Wherever a method is named below, the value is a machine-learned estimate of what it would give, not a calculation or measurement. Some random noise has been added.

We report the ML-r2SCAN dopant segregation energy for the Se_Si substitutional defect at an interface site in the BaGe/Si(001) stack (remark: an idealized interface) as about -2.2 eV.
Estimated solute segregation energy (energy with the dopant at its preferred interface site less that with it in the semiconductor) for the amorphous Al0.6Ti0.4O1.7/Si(001) interface with Al on the Si sublattice (remark: an idealized interface; a learned potential made the glass) (ML-r2SCAN): about -1.3 eV.
The ML-r2SCAN data give the segregation energy (minimum dopant energy over interface sites minus its energy within the semiconductor) for a single Ag interstitial at the interface that Ge(111) forms with Cr3Ge (remark: an idealized interface) as -1.91 eV.
Applied to an extra O atom between lattice sites at the interface of Si(001) with an overlayer of HfRh (relaxed from COD 1522742) (remark: an idealized interface), ML-r2SCAN gives the segregation energy (final minus initial energy as the dopant leaves the semiconductor interior for the best interface site) as -0.4 eV.
With ML-r2SCAN, the best-site segregation energy (interface minus semiconductor interior) for the W_i defect at the interface of ZrPt3 (relaxed from COD 1522858) on Si(111) (remark: an idealized interface) is about -1.9 eV.
Property: interfacial segregation energy; system: one Sn atom in place of a host Si atom where Nb meets SiGe(001) (remark: an idealized interface); ML-r2SCAN value: about -0.7 eV.
In the case of the Be-on-Si substitution at the interface of IrSn2 on Si(110) (remark: an idealized interface), the bulk-to-interface segregation energy from ML-r2SCAN is -2.1 eV.
For substitutional In at the buried interface of amorphous ZrO1.71N0.19-covered SiGe3(001) (remark: an idealized interface; a learned potential made the glass), the interfacial segregation energy expected from ML-r2SCAN is -0.1 eV.
The ML-r2SCAN bulk-to-interface segregation energy for interstitial Cu located at the Ge(001)/amorphous Ga2O3 boundary (remark: an idealized interface; a learned potential made the glass) is -1.22 eV.
The short answer is that the ML-r2SCAN interfacial segregation energy (energy at the preferred interface site, taking the semiconductor interior as zero) for a single Pt interstitial placed at the Gd3Si5 (AlB2 type with ordered vacancies)-on-Ge(111) interface (remark: an idealized interface) is -4.31 eV.
We report the ML-r2SCAN bulk-to-interface segregation energy for the Nb6C5/Si(111) heterointerface hosting S at an interstitial site (remark: an idealized interface) as -3.6 eV.
The value we adopt for the ML-r2SCAN segregation energy (energy change on moving the dopant from inside the semiconductor to its most stable interface site) of Na at an interstitial site at the interface that Ge(001) forms with Mo3Ge (remark: an idealized interface) is about -1.6 eV.
The predicted interface segregation energy (lowest-energy interface site minus semiconductor bulk site) for one Ti atom in an interstitial position at the interface of Ge(111) with an overlayer of TaPd3 (remark: an idealized interface), using ML-r2SCAN, is about -2.6 eV.
With exchange and correlation described by ML-r2SCAN, the interface segregation energy (referenced to the dopant inside the semiconductor, negative if the best interface site attracts it) for substitutional B on the Si site at the Lu/SiGe(001) interface (remark: an idealized interface) is about 0.0 eV.
The segregation energy (dopant energy at the best interface site minus that inside the semiconductor) for interstitial H at the plane of contact between Zn and Si(111) (remark: an idealized interface), according to ML-r2SCAN, is -0.7 eV.
Within ML-r2SCAN, the bulk-to-interface segregation energy for Ni at an interstitial site in the interfacial region of CrGe/Si(111) (remark: an idealized interface) comes to about -1.1 eV.
ML-r2SCAN puts the minimum segregation energy (interface minus semiconductor interior, at the most favourable site) for the Co_i defect in the interfacial region of Ru/Si(110) (remark: an idealized interface) at -2.90 eV.
